Estimated by a model fitted to DFT

We ran ML-predicted r2SCAN+rVV10 on R-3m NaScO2(0001) on P-4m2 Si3Ge(110) [diamond structure (100)] and found that its ideal work of separation is 1.61 J m-2.